Estimates, from a fitted model

Columns: ML-estimated thermal conductivity [W/(m K)]; ML-estimated rigidity modulus [GPa]
Mg2YbGe2 = 3.93 34.8
Cd0.97Ga0.03O = 6.2 46.0
TcI4 (technetium(IV) iodide) = 0.97 7.8
PbSe0.73S0.27 = 1.43 26.9
CaK(ReO4)3 = 1.72 15.4
Ge2Mn3Te6 = 1.60 14.5
SmNiSb = 2.80 51
TaCs7S6 = 0.51 6.8
La4ZnOsSO8 = 1.85 52
SrRb2Se2 (I4/mmm, tetragonal) = 1.46 10.2
RbNdTe0.3Se1.7 = 1.38 20.9
LiGa2KSe4 = 1.71 14.5
Ru0.8Pd0.2O2 = 16.0 85
Rb3Bi2I6Cl3 = 0.236 6.9
V5Rh3 = 11.6 82
Zr0.85Yb0.15O1.926 (Fm-3m, cubic) = 3.39 86
Sm3TiTl3Te8 = 0.465 17.4
Rb0.5Na1.5HgI4 (P-42m, tetragonal) = 0.381 4.04
PrSbNi (F-43m, cubic) = 2.71 41.2
Cr3O2S2 = 4.04 54
CrSiPd3 (R-3) = 7.9 59
GaAs0.9Sb0.1 (F-43m, cubic) = 13.7 44.4
KFe2Te3 = 2.02 10.1
ReH4C6Br3 (I41/a, tetragonal) = 2.11 5.7
CaZn(CO3)2 = 3.11 43.8
SrEuTiFeO6 = 3.23 84
LuInO3 = 11.8 68
CsBaDyS3 (Cmcm, orthorhombic) = 1.27 22.7
Cs2W3Cl20 = 0.93 6.7
BClO = 5.2 8.2
Tm0.96Te0.83S0.17 = 7.7 29.9
Li12Zr4Tl3As3O20 = 1.13 40.1